Estimates, from a fitted model

Columns: ML-estimated formation enthalpy per atom [eV per atom]; ML-estimated atomic volume [Å³ per atom]
USiS4 = -1.30, 23
UWO6 (P21/c) = -2.67, 15.8
Y5Th3 = -0.04, 33
Pr2Pu2O7 = -3.65, 14.8
U1.82Ti1.18O6 (C2/m) = -3.56, 12.7
ThNi6 = -0.32, 13.6